| formula | space group | case | method | remark | result |
|---|---|---|---|---|---|
| TaTi4VWZn6 | No. 1 | - | ML-DFT (r2SCAN) | - | estimated band gap 0.0 eV |
| CuF6Li3 | No. 148 | - | ML-DFT (r2SCAN) | - | estimated band gap 2.2 eV |
| Mg2O16Sn7 | No. 117 | - | ML-hybrid DFT (HSE06) | - | estimated band gap 3.4 eV |
| MgRhTl(11-21) slab | No. 189 | - | ML-DFT (r2SCAN) | - | S adsorption energy (r2SCAN) -1.9 eV |
| a-SiO2/a-HfO2 (oxide layer: 50% Sn + 50% W) | - | - | ML-DFT (r2SCAN) | a learned potential made the glass; this method failed a lab check; the HfO2 is largely crystalline | ΔVth -0.22 V |
| InPd2Sc3(103) slab | No. 123 | - | ML-DFT (r2SCAN) | - | work function Φ 3.8 eV |
| Ga5La2Rh3(010) slab | No. 72 | - | ML-DFT (r2SCAN) | - | work function Φ 3.7 eV |
| CoLiO3Tm(110) slab | No. 63 | - | ML-r2SCAN+rVV10 | - | E_surf 1.1 J/m^2 |
| BaS4Y2 | No. 62 | phosphorus dopant on a sulfur site | ML-hybrid DFT (HSE06) | further charges may be stable | (0/+) donor level above the valence band 0.9 eV |
| CrF4Na | No. 14 | - | ML-r2SCAN+U | - | CBM effective mass 3 mₑ |
| P-3m1 MgCl2 (0001) on an I41/a HfGeO4 (001) substrate | - | - | ML-r2SCAN+rVV10 | this method failed a lab check | work of separation 0.3 J/m^2 |
| AlN/In0.0625Al0.8125Ga0.125N, (0001) orientation, at the in-plane lattice constant of GaN | - | - | ML-HSE06+SOC | this method failed a lab check | valence band offset of AlN with respect to In0.0625Al0.8125Ga0.125N 0.0 eV |
| monoclinic CaGa2O4 | - | yttrium dopant on a calcium site | ML-r2SCAN with HSE06 band edges | further charges may be stable | (0/+) donor level above the valence band 4.9 eV |
| Hf-terminated orthorhombic perovskite-type SrHfO3 (101) covered by Pt3Sn (111) | - | - | ML-r2SCAN+rVV10 with HSE06 band edges | - | electron barrier height 3.2 eV |
| TiNiRhPd | Pmmm | - | ML-DFT (r2SCAN) | - | shear modulus of elasticity 106 GPa |
| Ca2ZrOSe3 | Immm | - | ML-r2SCAN+rVV10 | - | CBM effective mass 0.4 mₑ |
| Ag3TiTe4 | I-42m | - | ML-DFT (r2SCAN) | - | enthalpy of formation -0.3 eV atom⁻¹ |
| Au3PdSn4Sr2 | No. 62 | - | ML-DFT (r2SCAN) | - | unscreened plasma frequency 4.5 eV |
| Ge–Si–Te–Se glass (14 at.% Ge, 17 at.% Si, 54 at.% Te and 15 at.% Se) | - | - | ML-r2SCAN+D3 | a learned potential made the glass | per-atom formation energy 0.0 eV atom⁻¹ |
| Al-Zr-Si-Hf-O-N glass (cation ratio Al:Zr:Si:Hf = 70:21:5:4, N/(N+O) = 0.48) | - | - | ML-r2SCAN+rVV10 | a learned potential made the glass | Young's modulus of elasticity 175 GPa |
| Ba5Er8O21Zn4 | No. 87 | - | ML-DFT (r2SCAN) | without LO-TO splitting | highest optical phonon frequency at Γ 611 cm⁻¹ |
| R-3m RbSmO2 (0001)/Fm-3m Na2S (110), lattice match 2 | - | - | ML-r2SCAN+rVV10 with HSE06 band edges | 4f levels left out | valence band offset of RbSmO2 with respect to Na2S 2.6 eV |
| BiNaO3Pb(10-1) slab | No. 11 | - | ML-DFT (r2SCAN) | - | E_surf 0.2 J/m^2 |
| As2Cs4NiS8 | No. 2 | - | ML-r2SCAN+rVV10 | - | CBM effective mass 6 mₑ |